According to ML-r2SCAN+rVV10 with HSE06 band edges, the Pnma GeSe(100)/C2/m HgCdO$_{2}$(010) interface has a valence band discontinuity ΔE$_{v}$ (positive if higher in the film) of 1.54 eV.